Neural-network predictions for materials that may not exist

With ML-r2SCAN+rVV10, we obtain for PoSTi [P3m1, No. 156] an ε_2 at 633 nm of 12.0.

With ML-DFT-r2SCAN, we obtain for AuGa3O7Sr9Zr3 [Pmmn, No. 59] an ε_2 at 633 nm of 10.4.

Calculations on Co3CrLa4 [Pbcn, No. 60] with ML-DFT-r2SCAN yield an ε_2 at 633 nm of 26.6.

With ML-DFT-r2SCAN, we obtain for AgBaSc3Se18Zr15 [P2/m, No. 10] an ε_2 at 633 nm of 10.9.